Surrogate-model predictions

Compound, Symmetry, Case, Method, Migration barrier [eV]
BN (boron nitride), F-43m, "Cr hopping between interstitial positions, zinc-blende, q = +1", ML-predicted r²SCAN, 1.82